Output of a DFT surrogate for materials that may not exist (not calculations)

MgAg₂Ga₂ [C2/m], (13-3)-oriented surface by ML-r²SCAN => E_vac − E_F 4.2 eV
BaPd3Sn [I4mm], (100) surface by ML-r²SCAN+rVV10 => E_vac − E_F 3.6 eV